Surrogate-model predictions

Within ML-r2SCAN+rVV10, the Ti5Si4 (001) [P41212]/CoPt (001) [P4/mmm] interface is found to have a work of separation W_sep of 4.67 J/m^2.
Within ML-r2SCAN+rVV10, the Co2FeAl (110) [Fm-3m]/BeF2 (01-11) [P3121] interface (remark: this method failed a lab check: work of separation) is found to have a work of separation W_sep of 0.7 J/m^2.
Within ML-r2SCAN+rVV10, the RuO2 (101) [P42/mnm]/Ti3AlC2 (0001) [P63/mmc] interface is found to have a work of separation W_sep of 5.68 J/m^2.
Within ML-r2SCAN+rVV10, P-3m1 Ti2O(10-10) on Pm-3m CsAu(110) (remark: this method failed a lab check: work of separation) is found to have a work of separation W_sep of 1.61 J/m^2.
Within ML-r2SCAN+rVV10, the Be (0001) [P63/mmc]/ZrTe2 (0001) [P-3m1] interface is found to have a work of separation W_sep of 0.39 J/m^2.
Within ML-r2SCAN+rVV10, the LaBO3 (101) [Pnma]/Ba2OTe (001) [P4/nmm] interface is found to have a work of separation W_sep of 0.9 J/m^2.
Y(0001) on MoN-ended MoN(11−20) (δ-MoN structure) was studied in ML-r2SCAN+rVV10 (remark: this method has passed no lab check, and failed one on pairs that react), where its work of separation W_sep equals 3.5 J/m^2.
Within ML-r2SCAN+rVV10, the 4H SiC (0001)A/MgCl2 (0001) [P-3m1] interface is found to have a work of separation W_sep of 0.23 J/m^2.